Machine-learning estimates, not calculations

Calculations on a ZnSb2O6(100)/CdTe(100) junction with ML-estimated r2SCAN+rVV10 yield a work of interfacial separation of 0.55 J m-2.
Calculations on Im-3m Mo(110) on P6/mmm TiB2(10-11) with ML-estimated r2SCAN+rVV10 yield a work of interfacial separation of 4.72 J m-2.
Calculations on a SrHg(100)/ZrMo2(111) junction with ML-estimated r2SCAN+rVV10 yield a work of interfacial separation of 2.71 J m-2.
Calculations on an InGaAs2(112) [zincblende (110)]/CuGaS2(101) junction with ML-estimated r2SCAN+rVV10 yield a work of interfacial separation of 0.77 J m-2.
With ML-estimated r2SCAN+rVV10, we obtain for a LaS(100)/hexagonal CdSe(10-10) junction (remark: this method failed a lab check: work of separation) a work of interfacial separation of 0.9 J m-2.
Calculations on a ZrS(001)/Mo3Al2C(100) junction with ML-estimated r2SCAN+rVV10 yield a work of interfacial separation of 1.68 J m-2.
Calculations on a FePd(101)/BaCu2Se2(001) junction with ML-estimated r2SCAN+rVV10 (remark: this method failed a lab check: work of separation) yield a work of interfacial separation of 2.14 J m-2.
With ML-estimated r2SCAN+rVV10, we obtain for Ag(111) on top of PdSi(011) (remark: this method has passed no lab check, and failed one on pairs that react) a work of separation (WoS) of 2.1 J m-2.
Calculations on a ZnCN2(110)/ZnSe(110) junction with ML-estimated r2SCAN+rVV10 yield a work of interfacial separation of 0.4 J m-2.
With ML-estimated r2SCAN+rVV10, we obtain for a Nb2GaC(10-10)/HgPo(110) junction a work of interfacial separation of 1.82 J m-2.
Calculations on a rhombohedral Al2O3(01-12)/YAlO3(100) junction with ML-estimated r2SCAN+rVV10 yield a work of interfacial separation of 1.4 J m-2.
Calculations on a Sn(100)/CdSiAs2(101) junction with ML-estimated r2SCAN+rVV10 (remark: this method failed a lab check: work of separation) yield a work of interfacial separation of 0.49 J m-2.